Formula & Symmetry & Theory & Electronic polarisability [Å³ per formula unit] \\
\hline
Ra6 S4 Se1 Te1 & Immm, No. 71 & ML-r2SCAN and r2SCAN+rVV10 & 58 \\